Machine-learning estimates for known or invented materials

Formula & Symmetry & Theory & Result \\
\hline
Lu$_2$SnO$_4$ & P2$_1$/c, No. 14 & ML-r²SCAN+rVV10 & estimated smallest direct gap 2.1 eV \\
Ti$_5$Mn$_4$In & P4/mmm, No. 123 & ML-r2SCAN meta-GGA & elastic constant C$_{33}$ 173 GPa \\